cubic Ca$_3$SnO [Pm$\bar{3}$m], $\mathrm{Sb_{Sn}}$ center; ML-r2SCAN with HSE06 band edges (remark: further charges may be stable); donor level (+/0) above E$_v$: 0.35 eV